formula, theory, remark, modulus of elasticity [GPa]
"melt-quenched amorphous ScTeOxNy (Sc:Te = 94:6, O:N = 70:30)", ML-r2SCAN+rVV10, a learned potential made the glass, 139
"melt-quenched amorphous Si–C–N–H (48 at.% Si, 7 at.% C, 15 at.% N and 30 at.% H, 2.032 g/cc)", ML-r2SCAN+rVV10, a learned potential made the glass, 81